ML-r2SCAN+rVV10 predicts that SrNb$_2$Se$_2$S$_4$ in No. 2 has a hole mass of 1.03 m_e.